Estimates from a network trained on simulations for materials that may not exist (not simulated directly).

With an ML model of a dielectric-dependent hybrid+SOC, we obtain for AgTa0.5Nb0.5O3/PbGeO3 on NaSbO3(001) (remark: this method failed a lab check) a band offset VBM(AgTa0.5Nb0.5O3) − VBM(PbGeO3) of 0.07 eV.
Calculations on NaSbO3/Sr0.5Ca0.5Zr0.5Hf0.5O3 grown on PbSnO3(001) with an ML model of a dielectric-dependent hybrid+SOC (remark: this method failed a lab check) yield a band offset VBM(NaSbO3) − VBM(Sr0.5Ca0.5Zr0.5Hf0.5O3) of -0.01 eV.
With an ML model of a dielectric-dependent hybrid+SOC, we obtain for PbHfO3/BaZrO3 grown on BaZrO3(001) (remark: this method failed a lab check) a band offset VBM(PbHfO3) − VBM(BaZrO3) of 0.91 eV.
With an ML model of a dielectric-dependent hybrid+SOC, we obtain for β-Ga1.75In0.25O3/β-Al1.25In0.25Ga0.5O3 grown on β-Ga2O3(010) (remark: this method failed a lab check) a band offset VBM(β-In0.25Ga1.75O3) − VBM(β-Al1.25In0.25Ga0.5O3) of 0.10 eV.
Calculations on BiInO3/PbZrO3 grown on SrZr0.25Sn0.75O3(001) with an ML model of a dielectric-dependent hybrid+SOC (remark: this method failed a lab check) yield a band offset VBM(BiInO3) − VBM(PbZrO3) of -0.09 eV.
Calculations on KTaO3/PbSn0.25Zr0.75O3 grown on YScO3(001) with an ML model of a dielectric-dependent hybrid+SOC (remark: this method failed a lab check) yield a band offset VBM(KTaO3) − VBM(PbZr0.75Sn0.25O3) of -0.91 eV.
Calculations on β-Sc0.25Al0.75GaO3/β-Al1.5In0.25Ga0.25O3 grown on β-Ga2O3(−201) with an ML model of a dielectric-dependent hybrid+SOC (remark: this method failed a lab check) yield a band offset VBM(β-Al0.75Sc0.25GaO3) − VBM(β-Al1.5In0.25Ga0.25O3) of 0.07 eV.
Calculations on β-Ga1.5Al0.5O3/β-Al1.25In0.25Ga0.5O3 grown on β-In0.25Ga1.75O3(010) with an ML model of a dielectric-dependent hybrid+SOC (remark: this method failed a lab check) yield a band offset VBM(β-Al0.5Ga1.5O3) − VBM(β-Al1.25In0.25Ga0.5O3) of 0.23 eV.
Calculations on KNb0.25Ta0.75O3/Ca0.5Ba0.5HfO3 grown on BaSn0.5Ti0.5O3(001) with an ML model of a dielectric-dependent hybrid+SOC (remark: this method failed a lab check) yield a band offset VBM(KTa0.75Nb0.25O3) − VBM(Ba0.5Ca0.5HfO3) of 0.40 eV.
Calculations on β-Ga1.25Al0.75O3/β-Al1.5In0.25Ga0.25O3 grown on β-Al1.25In0.5Ga0.25O3(−201) with an ML model of a dielectric-dependent hybrid+SOC (remark: this method failed a lab check) yield a band offset VBM(β-Al0.75Ga1.25O3) − VBM(β-Al1.5In0.25Ga0.25O3) of 0.12 eV.
With an ML model of a dielectric-dependent hybrid+SOC, we obtain for KNbO3/Ag0.5K0.5NbO3 grown on Ba0.5Pb0.5TiO3(001) (remark: this method failed a lab check) a band offset VBM(KNbO3) − VBM(K0.5Ag0.5NbO3) of -0.33 eV.
Calculations on Sr0.5Pb0.5ZrO3/Ba0.5Sr0.5ZrO3 on BiInO3(001) with an ML model of a dielectric-dependent hybrid+SOC (remark: this method failed a lab check) yield a band offset VBM(Sr0.5Pb0.5ZrO3) − VBM(Ba0.5Sr0.5ZrO3) of 1.23 eV.